{"compound": "Cs2GeSe3", "space_group": "#44", "system": "neutral cesium vacancy defect, under cesium-rich conditions", "method": "ML-DFT-r2SCAN", "unrelaxed defect formation energy [eV]": 3.96}
{"compound": "KAs", "space_group": "#19", "system": "neutral arsenic vacancy defect, under arsenic-rich conditions", "method": "ML-DFT-r2SCAN", "unrelaxed defect formation energy [eV]": 1.84}
{"compound": "LaPuGa2", "space_group": "#156", "system": "neutral lanthanum vacancy defect, under lanthanum-rich conditions", "method": "ML-DFT-r2SCAN", "unrelaxed defect formation energy [eV]": 3.12}
{"compound": "Dy(OH)2Cl", "space_group": "P21/m", "system": "neutral O vacancy, O-rich", "method": "ML-DFT-r2SCAN", "unrelaxed defect formation energy [eV]": 5.7}
{"compound": "Fe4Si3Sn2Ge6O24", "space_group": "#1", "system": "neutral iron vacancy defect, under iron-rich conditions", "method": "ML-DFT-r2SCAN", "unrelaxed defect formation energy [eV]": 2.40}
{"compound": "Zr4NiP", "space_group": "P4/mcc", "system": "neutral Zr vacancy, Zr-rich", "method": "ML-DFT-r2SCAN", "unrelaxed defect formation energy [eV]": 3.49}
{"compound": "YNbB4", "space_group": "Pbam", "system": "neutral B vacancy, B-rich", "method": "ML-DFT-r2SCAN", "unrelaxed defect formation energy [eV]": 3.40}
{"compound": "InF3", "space_group": "#221", "system": "neutral fluorine vacancy defect, under fluorine-rich conditions", "method": "ML-DFT-r2SCAN", "unrelaxed defect formation energy [eV]": 5.3}
{"compound": "La3Au8Ge3", "space_group": "#58", "system": "neutral gold vacancy defect, under gold-rich conditions", "method": "ML-DFT-r2SCAN", "unrelaxed defect formation energy [eV]": 0.82}
{"compound": "LaNiSi2", "space_group": "#63", "system": "neutral nickel vacancy defect, under nickel-rich conditions", "method": "ML-DFT-r2SCAN", "unrelaxed defect formation energy [eV]": 2.21}
{"compound": "BaHgF4", "space_group": "#36", "system": "neutral barium vacancy defect, under barium-rich conditions", "method": "ML-DFT-r2SCAN", "unrelaxed defect formation energy [eV]": 14.1}
{"compound": "Ba2ZnP2", "space_group": "#72", "system": "neutral phosphorus vacancy defect, under phosphorus-rich conditions", "method": "ML-r²SCAN+rVV10", "unrelaxed defect formation energy [eV]": 3.23}
{"compound": "Nb6Te", "space_group": "#1", "system": "neutral niobium vacancy defect, under niobium-rich conditions", "method": "ML-DFT-r2SCAN", "unrelaxed defect formation energy [eV]": 1.78}
{"compound": "Th3Ni4Ge2", "space_group": "#189", "system": "neutral germanium vacancy defect, under germanium-rich conditions", "method": "ML-DFT-r2SCAN", "unrelaxed defect formation energy [eV]": 2.88}
{"compound": "Sc4RhPdGa2", "space_group": "R-3m", "system": "neutral Rh vacancy, Rh-rich", "method": "ML-DFT-r2SCAN", "unrelaxed defect formation energy [eV]": 2.72}
{"compound": "PbAl4", "space_group": "#139", "system": "neutral lead vacancy defect, under lead-rich conditions", "method": "ML-DFT-r2SCAN", "unrelaxed defect formation energy [eV]": 0.86}
{"compound": "Ag2HgSiS4", "space_group": "#121", "system": "neutral mercury vacancy defect, under mercury-rich conditions", "method": "ML-r²SCAN+rVV10", "unrelaxed defect formation energy [eV]": 2.32}
{"compound": "CaCuSn", "space_group": "P63/mmc", "system": "neutral Sn vacancy, Sn-rich", "method": "ML-DFT-r2SCAN", "unrelaxed defect formation energy [eV]": 2.39}
{"compound": "Lu2MoS6", "space_group": "#13", "system": "neutral lutetium vacancy defect, under lutetium-rich conditions", "method": "ML-DFT-r2SCAN", "unrelaxed defect formation energy [eV]": 8.8}
{"compound": "YAuO2F2", "space_group": "#115", "system": "neutral fluorine vacancy defect, under fluorine-rich conditions", "method": "ML-DFT-r2SCAN", "unrelaxed defect formation energy [eV]": 4.87}
{"compound": "Ca2Si", "space_group": "#166", "system": "neutral silicon vacancy defect, under silicon-rich conditions", "method": "ML-r²SCAN+rVV10", "unrelaxed defect formation energy [eV]": 2.79}
{"compound": "FeCuSb", "space_group": "#129", "system": "neutral copper vacancy defect, under copper-rich conditions", "method": "ML-DFT-r2SCAN", "unrelaxed defect formation energy [eV]": 0.433}
{"compound": "Ba5Ir2", "space_group": "#15", "system": "neutral barium vacancy defect, under barium-rich conditions", "method": "ML-DFT-r2SCAN", "unrelaxed defect formation energy [eV]": 2.10}
{"compound": "BaPd2Al2", "space_group": "#14", "system": "neutral barium vacancy defect, under barium-rich conditions", "method": "ML-DFT-r2SCAN", "unrelaxed defect formation energy [eV]": 3.25}
{"compound": "Cu2Sc2O5", "space_group": "#33", "system": "neutral oxygen vacancy defect, under oxygen-rich conditions", "method": "ML-DFT-r2SCAN", "unrelaxed defect formation energy [eV]": 4.03}
{"compound": "TaNi7P2", "space_group": "#139", "system": "neutral tantalum vacancy defect, under tantalum-rich conditions", "method": "ML-DFT-r2SCAN", "unrelaxed defect formation energy [eV]": 2.39}
{"compound": "Ta5Ga3", "space_group": "#140", "system": "neutral tantalum vacancy defect, under tantalum-rich conditions", "method": "ML-DFT-r2SCAN", "unrelaxed defect formation energy [eV]": 3.00}
{"compound": "Ba7Mg7Bi7H4C4O4", "space_group": "#1", "system": "neutral barium vacancy defect, under barium-rich conditions", "method": "ML-r²SCAN+rVV10", "unrelaxed defect formation energy [eV]": 4.77}
{"compound": "MnAlRhSb", "space_group": "F-43m", "system": "neutral Rh vacancy, Rh-rich", "method": "ML-DFT-r2SCAN", "unrelaxed defect formation energy [eV]": 1.61}
{"compound": "RuGa", "space_group": "#221", "system": "neutral gallium vacancy defect, under gallium-rich conditions", "method": "ML-DFT-r2SCAN", "unrelaxed defect formation energy [eV]": 3.10}
{"compound": "SrGeN2", "space_group": "#122", "system": "neutral strontium vacancy defect, under strontium-rich conditions", "method": "ML-DFT-r2SCAN", "unrelaxed defect formation energy [eV]": 7.0}
{"compound": "La8Te4RhPb6S5", "space_group": "#51", "system": "neutral sulfur vacancy defect, under sulfur-rich conditions", "method": "ML-r²SCAN+rVV10", "unrelaxed defect formation energy [eV]": 4.74}